These calculated values have been blurred a little, so none is exact

approximate HSE06 hybrid DFT run on monoclinic HfO2 (P21/c), Lu on Hf's site next to interstitial Li (remark: some electrons of Lu_Hf–Li_i(-1) may be the host's own) finished: binding energy (positive if they attract) (Lu_Hf(-1) + Li_i(0) → Lu_Hf–Li_i(-1)) = 0.23 eV